Rough figures, taken from calculations and perturbed at random

We ran approximate HSE06 on interstitial H and S occupying one O site side by side in baddeleyite-type HfO2 (remark: a level of S_O–H_i may be missing) and found that its +1/-1 charge-state transition energy above the VBM is 3.98 eV.